Surrogate-model predictions for materials that may not exist:

We ran ML-r2SCAN meta-GGA on BaTa2V2O11 (R-3m, No. 166) and found that its hole effective mass is 2.41 m_0.
When largely disordered BiRu on amorphous ZrO2 is calculated with ML-r2SCAN meta-GGA (remark: a learned potential made the glass; this method failed a lab check), the effective workfunction Φ_eff is 4.27 eV.
We ran ML-HSE06 + SOC on the Si1−xGex (x = 0.625)/Si1−xGex (x = 0.25) heterojunction, strained to Si0.875Ge0.125 (001) (remark: this method failed a lab check) and found that its conduction band offset ΔEc (positive if lower in Si0.375Ge0.625) is -0.14 eV.
We ran ML-DD-RSH-CAM on substitutional lithium on the strontium site (LiSr) in SrSn3S4 (Pm, No. 6) (remark: further charges may be stable) and found that its (-/0) thermodynamic transition level above the valence band edge is 0.00 eV.
We ran ML-r2SCAN+rVV10 with HSE06 band edges on the Ce(111)/calcite-structured CaCO3(10−14) interface and found that its n-type SBH is 2.13 eV.
We ran ML-r2SCAN meta-GGA on YNiSb2 (Cmcm) and found that its G is 29.4 GPa.
We ran ML-PBE0 on Ca4Nb2GaBiO13 (P-1, No. 2) and found that its εs is 32.1.
When silicon-nitrogen-oxygen glass (58 at.% Si, 34 at.% N and 8 at.% O, mass density 2.454 g cm⁻³) is calculated with ML-r2SCAN meta-GGA (remark: a learned potential made the glass), the dielectric constant κ (static) is 10.8.